{"formula": "Ga₂Re₂Ag₂O₁₁", "sg": "Pc, No. 7", "case": "(010) face", "xc": "ML-DFT (r2SCAN)", "direction-averaged surface stress (tensile positive) [N/m]": 0.08}
{"formula": "B₁₇H₁₆FCuN₃O₂", "sg": "P2₁, No. 4", "xc": "ML-r2SCAN+rVV10", "VB1–VB2 splitting in the spin channel of the VBM [eV]": 0.008}